Estimated by a model fitted to DFT

Formula  Symmetry  Case  Functional  Remark  Result
diamond cubic Si  Fd-3m  vacancy of Si next to interstitial Na  ML-predicted HSE06  shallow levels aren't counted  energy of the 0/-1 transition above the valence band top 0.69 eV
wurtzite AlN  -  vacancy of N next to a vacancy of N  ML-HSE06  shallow levels aren't counted  thermodynamic +1/0 level above the valence band 3.74 eV
monoclinic ZrO2  P21/c  complex of arsenic replacing an oxygen atom and silicon substituting for zirconium  ML-HSE06  shallow levels aren't counted  transition level above valence band (+3/+1) 2.53 eV
alpha-quartz SiO2  P3221  phosphorus substituting for oxygen next to a P_O substitution  estimated HSE06  shallow levels aren't counted  transition level above valence band (+2/+1) 1.96 eV
bixbyite In2O3  -  nearest-neighbour pair of Ga on the O sublattice and Ti on the In sublattice  ML-estimated HSE06  shallow levels aren't counted  energy of the +2/+1 transition above the valence band top 1.8 eV
bulk 2H-MoS2  -  Na on the Mo site paired with Ta at a Mo site  estimated HSE06  shallow levels aren't counted  0/-1 level relative to the VBM 0.05 eV
rock-salt MgO  -  Te_O substitution next to a H_i interstitial  ML-predicted HSE06  shallow levels aren't counted  +1/-1 ionization level above the VBM 4.97 eV
HfZrO4  Pc  complex of the Ca_Hf substitutional defect and P occupying one Zr site at nearest-neighbour separation, an ordered alloy  estimated HSE06  shallow levels aren't counted  -3/-5 ionization level above the VBM 5.25 eV
2H-WSe2  P63/mmc  N atom at an interstitial site beside a F interstitial  ML-HSE06  shallow levels aren't counted  -1/-2 charge-state transition energy above the VBM 1.34 eV
zinc-blende InP  -  N-on-P substitution immediately neighbouring one I atom in place of a host P atom  surrogate HSE06  shallow levels aren't counted  +2/0 level, VBM-referenced 1.18 eV
α-Al2O3  -  Li at a site normally held by Al and the V_Al defect on neighbouring sites  ML-estimated HSE06  shallow levels aren't counted  -3/-4 charge-state transition energy above the VBM 2.56 eV
beta-Ga2O3  C2/m  Mg atom occupying a Ga site next to Mo at a Ga site  ML-predicted HSE06  shallow levels aren't counted  energy of the +2/+1 transition above the valence band top 1.73 eV
quartz-type GeO2  -  Ti_Ge substitution beside substitutional silicon on the germanium sublattice  ML-estimated HSE06  shallow levels aren't counted  transition level for +1/0 relative to the VBM 0.42 eV
Si2N2O  Cmc21  S on O's site next to a vacancy of O  surrogate HSE06  shallow levels aren't counted  thermodynamic +2/0 level above the valence band 1.37 eV
cubic Sc2O3  -  Br_O-O_i pair  ML-predicted HSE06  shallow levels aren't counted  -1/-3 charge-state transition energy above the VBM 5.59 eV
zinc-blende AlAs  F-43m  K in place of one Al atom paired with a N interstitial  estimated HSE06  shallow levels aren't counted  ε(-1/-2) above the valence band maximum 1.45 eV
2H-WS2  P63/mmc  nearest-neighbour pair of C occupying one S site and C at a site normally held by W  surrogate HSE06  shallow levels aren't counted  thermodynamic -1/-2 level above the valence band 1.08 eV
4H-SiC  -  fluorine replacing a carbon atom next to fluorine at a carbon site  ML-predicted HSE06  shallow levels aren't counted  position of the +2/0 level above the VBM 2.15 eV
wurtzite ZnO  -  As_Zn-Ni_i pair  estimated HSE06  shallow levels aren't counted  +1/0 ionization level above the VBM 2.5 eV
hafnon, HfSiO4  -  single S atom replacing O directly beside substitutional Mg on the Hf site  surrogate HSE06  shallow levels aren't counted  position of the 0/-2 level above the VBM 2.6 eV
rhombohedral LaAlO3  R-3c  complex of B on the La site and a Cr interstitial  ML-HSE06  shallow levels aren't counted  +1/0 charge-state transition energy above the VBM 3.6 eV
anatase (TiO2)  -  C atom occupying an O site next to a vacant O site  estimated HSE06  shallow levels aren't counted  transition level above valence band (+8/+6) 2.19 eV
germanium  -  Te substituting for Ge and Ta substituting for Ge side by side  surrogate HSE06  shallow levels aren't counted  thermodynamic charge transition level (+2/+1) from the valence band 0.35 eV
β-Si3N4  -  single K interstitial adjacent to the Be_i defect  estimated HSE06  shallow levels aren't counted  +3/+1 charge-state transition energy above the VBM 2.58 eV